Mg2Zn3Ge (Pmc21) by ML-r2SCAN meta-GGA -> Debye temperature 307 K
Ti2Pt4MnIn (R-3m) by ML-r2SCAN meta-GGA -> Debye temperature 197 K
NdMoSi$_2$ (Cmcm) by ML-r2SCAN meta-GGA -> Debye temperature 418 K
Al$_6$Sc$_2$Pr$_3$Ce$_9$ (R3m) by ML-r2SCAN meta-GGA -> Debye temperature 239 K
Tm$_2$GaNiGePd (Amm2) by ML-r2SCAN meta-GGA -> Debye temperature 303 K
rubidium silicide (I4$_1$/acd) by ML-r2SCAN meta-GGA -> Debye temperature 192 K
Zn$_2$CuPS (P4$_2$/nmc) by ML-r2SCAN+rVV10 -> Debye temperature 348 K
Ag$_5$GeSb$_4$ (I4/mmm) by ML-r2SCAN meta-GGA -> Debye temperature 172 K
Ag$_{24}$Y$_{36}$La$_{12}$CaSr$_3$ (Im$\bar{3}$) by ML-r2SCAN meta-GGA -> Debye temperature 201 K
MnP2N3O6 (P42/mcm) by ML-r2SCAN+rVV10 -> Debye temperature 443 K
PdHg$_2$AgCu$_2$ (Imm2) by ML-r2SCAN meta-GGA -> Debye temperature 183 K
MgHoGe (P6$_3$mc) by ML-r2SCAN meta-GGA -> Debye temperature 327 K